{"formula": "ScAg/F-terminated diamond(001) Schottky junction", "xc": "ML-r²SCAN with HSE06 band edges", "remark": "this method failed a lab check", "electron barrier height [eV]": 0.43}